Estimates for ideal, clean interfaces

- orthorhombic Ir2Si(100)/cubic Ir(100): surrogate r2SCAN+rVV10 interfacial work of separation 5.24 J m-2